Surrogate-model predictions for real and hypothetical materials (not first-principles results):

monoclinic Al1 Mg1 Te3 Zn1(001) [Cm, #8] by ML-DFT (r2SCAN) => ionization potential 5.2 eV
amorphous 84.4HfO$_2$·8.7Nb$_2$O$_5$·6.9Al$_2$O$_3$ by ML-r2SCAN with HSE06's shift (remark: a learned potential made the glass; this method failed a lab check) => estimated Tauc gap 4.4 eV
rhombohedral Ca1 Ni1 O2 [R-3m, #166] by ML-r2SCAN+rVV10 => estimated band gap 2.8 eV
monoclinic Nb5 S8 [C2/m, #12], neutral S vacancy defect (Vac$_\text{S}$), S-rich by ML-DFT (r2SCAN) => defect formation energy 3.0 eV
tetragonal Al2 Lu2 Sn1(201) [P4/mbm, #127] by an ML model of the study of adsorption in HSE06+D4 (starting from r2SCAN+rVV10's structures) => adsorption energy of S by HSE06+D4 -2.8 eV
GaAs$_{1-x}$P$_x$ (x = 0.8125)–In$_x$Al$_{1-x}$As (x = 0.125) heterointerface on GaAs(001) by ML-HSE06 + spin-orbit coupling (remark: this method failed a lab check) => electron barrier from the first layer into the second 0.0 eV
MgGa2FeAg2Pd8 [C2/m] by ML-DFT (r2SCAN) => resistivity at 300 K 10 μΩ cm
K$_3$Sb(0001)/cubic CuI(110) by ML-r2SCAN+rVV10 with HSE06 band edges => valence offset (film less substrate) 1.5 eV
a-Si$_{0.83}$Mg$_{0.17}$O$_{1.135}$N$_{0.463}$ by ML-r2SCAN with HSE06's shift (remark: a learned potential made the glass; this method failed a lab check) => estimated Tauc gap 5.5 eV
MgNiCu2 [P4/mmm], (112) surface by ML-DFT (r2SCAN) => surface energy 1.6 J/m²
trigonal Ca1 O6 Pt1 Se1 [P312, #149] by ML-hybrid DFT (HSE06) => estimated band gap 4.0 eV
tetragonal Hf1 O4 Si1 [I4$_1$/amd, #141], Al dopant on a Si site (Al$_\text{Si}$) by ML-r2SCAN with HSE06 band edges (remark: further charges may be stable) => transition level above valence band (0/-1) 1.1 eV
tetragonal Ba2 Ca1 Cd1 Te4 [I-42m, #121], Te vacancy defect (Vac$_\text{Te}$), in the growth that favours it most by ML-r2SCAN+rVV10 with HSE06 band edges (remark: further charges may be stable) => formation energy with Fermi level in mid gap 1.9 eV
rhombohedral Cs1 O12 P3 Zr2(01-12) [R-3c, #167] by ML-DFT (r2SCAN) => ionization potential 7.1 eV
triclinic Br1 F1 O8 Tm2 W2(011) [P-1, #2], from the bulk band edges by ML-hybrid DFT (HSE06) (remark: 4f levels left out) => ionization potential 8.1 eV
tetragonal Co2 In2 Nd1(001) [I4/mmm, #139] by an ML model of the study of adsorption in HSE06+D4 (starting from r2SCAN's structures) => adsorption energy of H by HSE06+D4 -0.5 eV